# Learned estimates of DFT results (not first-principles results)

Ca2PtMg7 [P-4m2] by ML-r²SCAN → plasma frequency 5.46 eV
La₅V₂Si₄W₂Au [Imma, orthorhombic] by ML-r²SCAN → plasma frequency 1.87 eV
Ni₂Co₂Zn₂TaHf [P1, triclinic] by ML-r²SCAN → plasma frequency 2.66 eV
CoMg₁₆Ca₂ [C2/m, monoclinic] by ML-r²SCAN → plasma frequency 3.60 eV
Sc₂Si₂Zn [Immm, orthorhombic] by ML-r²SCAN → plasma frequency 3.65 eV
Ag5AuGa2 [Immm] by ML-r²SCAN → plasma frequency 6.92 eV
BiCa₂Zn₃ [P4/mmm, tetragonal] by ML-r²SCAN → plasma frequency 5.37 eV
Pa₂GdO₆ [Immm, orthorhombic] by ML-r²SCAN → plasma frequency 1.40 eV
FeTa₂Se₂Sb₄ [P3m1, trigonal] by ML-r²SCAN+rVV10 → plasma frequency 1.78 eV
ScZr₃Hf₄ [P6̄2m, hexagonal] by ML-r²SCAN → plasma frequency 3.29 eV
Ti4Si7Ge6 [Im-3m] by ML-r²SCAN → plasma frequency 2.85 eV
ZrNiRhGa [P-3m1] by ML-r²SCAN → plasma frequency 3.47 eV
Ta₇B₂C₆ [P3̄m1, trigonal] by ML-r²SCAN → plasma frequency 4.49 eV
ScY₂CaS₄ [P2/m, monoclinic] by ML-r²SCAN → plasma frequency 4.87 eV
Sc7RhS5 [Cmcm] by ML-r²SCAN → plasma frequency 2.50 eV
In₁₂Al₄La₉Ca₃ [Pmn2₁, orthorhombic] by ML-r²SCAN → plasma frequency 1.69 eV
MoSc₂BiO₈ [Cmmm, orthorhombic] by ML-r²SCAN → plasma frequency 2.36 eV
IrPt₃Sc₄ [Pmmm, orthorhombic] by ML-r²SCAN → plasma frequency 6.36 eV
Ti3Co2Si4 [C2/m] by ML-r²SCAN → plasma frequency 2.28 eV
Pt₄MnY₂P₃ [P4̄m2, tetragonal] by ML-r²SCAN → plasma frequency 2.49 eV
Al₄V₅Sb₃Ir₄ [C2/m, monoclinic] by ML-r²SCAN → plasma frequency 1.61 eV
Au₄RhBa₈ [R3̄m, rhombohedral] by ML-r²SCAN → plasma frequency 1.97 eV
Tl2Zr3Se6 [C2/m] by ML-r²SCAN → plasma frequency 2.80 eV
CuLa₂SiAs [P6₃/mmc, hexagonal] by ML-r²SCAN → plasma frequency 1.58 eV
Al₃Ni₂Y [P3̄, trigonal] by ML-r²SCAN → plasma frequency 3.89 eV
TiBe₆Ge₇Mo₇Rh₁₄ [P3̄m1, trigonal] by ML-r²SCAN → plasma frequency 2.65 eV
Au₂IrTi₂ [I4/mmm, tetragonal] by ML-r²SCAN → plasma frequency 3.74 eV
Ni2InSn [Pmm2] by ML-r²SCAN → plasma frequency 5.87 eV
Pt₂Fe₂Zn₂Al [R3̄m, rhombohedral] by ML-r²SCAN → plasma frequency 4.68 eV
NaZr₃Ta [P1̄, triclinic] by ML-r²SCAN → plasma frequency 2.35 eV
ordered Mg₀.₉Cd₀.₁Zr [P3̄1m, trigonal] by ML-r²SCAN → plasma frequency 2.21 eV
LaMn6C4 [P-6m2] by ML-r²SCAN → plasma frequency 2.33 eV